Mg5Ga4Bi (P4/mmm), neutral Ga vacancy, Ga-rich | ML-r2SCAN | formation energy: 0.2 eV
amorphous Hf–Co–Si (20 at.% Hf, 8 at.% Co and 72 at.% Si) | ML-r2SCAN (remark: a learned potential made the glass) | ΔE_f: -0.1 eV/atom
(100) ZrBeGeO5 surface (#15) | ML-r2SCAN | VBM depth below vacuum: 7.3 eV
Ga2Sc4S (#12) | ML-r2SCAN | heat of formation: -1.0 eV/atom
amorphous Si-Ta-O-N (cation ratio Si:Ta = 66:34, N/(N+O) = 0.09) | ML-r2SCAN (remark: a learned potential made the glass) | estimated electronic gap counting tail states: 3.1 eV
CFTS (Cu2FeSnS4) (#121), at a temperature of 300 K | ML-r2SCAN | lattice thermal conductivity κ_pure of isotopically pure material: 9 W/mK
trigonal CaMg2Sb2(0001) grown on rhombohedral Bi2Se3(0001) | ML-r²SCAN+rVV10 with HSE06 band edges | valence band offset of CaMg2Sb2 with respect to Bi2Se3: 1.4 eV
(20-1) PtSb4Si4Te11 surface (#1) | ML-r²SCAN+rVV10 | VBM depth below vacuum: 4.9 eV
PbCdCu2S4 (#121), copper vacancy diffusion, ion charge: 1, path: the easiest | ML-r²SCAN on a learned potential's paths | E_m: 1.1 eV
Pd8Al9Mn16Ti15 (#221) | ML-r2SCAN | bulk modulus: 115 GPa
amorphous H37Co22Si20C21 at 2.217 g/cm³ | ML-r²SCAN+rVV10 (remark: a learned potential made the glass) | tensile modulus: 138 GPa
FeCl3 homobilayer | ML-r²SCAN+rVV10 (remark: this method failed a lab check) | separation energy per unit area: 0.19 J/m²
W3Mo3La4O24 (#155) | ML-r²SCAN+rVV10 | elastic shear modulus: 20 GPa
CoV6TiGe10 (#193) | ML-r2SCAN (remark: without LO-TO splitting) | highest optical phonon frequency at Γ: 349 1/cm
Pd7GaTe2 (I4/mmm) | ML-r2SCAN | ħω_p: 3.8 eV
HfMo2 on GaAs(001) | ML-r²SCAN with HSE06 band edges (remark: this method failed a lab check) | barrier height Φ_Bn: 0.5 eV
SnTa on amorphous ZrO2 | ML-r2SCAN (remark: a learned potential made the glass; this method failed a lab check) | effective work function: 4.3 eV
a-ZrO2 covered by crystalline Hf3MoC4 | ML-r2SCAN (remark: a learned potential made the glass; this method failed a lab check) | effective work function: 4.0 eV
Rh10Ni4TcMn (#1) | ML-r2SCAN | estimated band gap: 0.0 eV
orthorhombic LaScO3(100) covered by hexagonal Tm(10-10) | ML-r²SCAN+rVV10 (remark: this method failed a lab check) | work of separation per unit area: 1.9 J/m²
amorphous Co–Zn (82 at.% Co and 18 at.% Zn) | ML-r2SCAN (remark: a learned potential made the glass; the modulus is about 15% above a fully relaxed glass's) | tensile modulus: 139 GPa
NiLaB4 (#139) | ML-r2SCAN | heat of formation: -0.5 eV/atom
La2PdAu3Sn4 (P-4m2) | ML-r2SCAN | heat of formation: -0.7 eV/atom
amorphous La39Y35Zr26 oxide | ML-r²SCAN+rVV10 (remark: a learned potential made the glass) | mass density ρ_m: 5.7 g/cm3